ML-r2SCAN+SOC predicts that LiY3ZnIr3I21 (P-1, triclinic) has an electronic band gap at the r2SCAN+SOC level of 1.44 eV.
ML-r2SCAN gives Mg4CuIn3 (P4/mmm) a spin polarisation at the Fermi level of -5 %.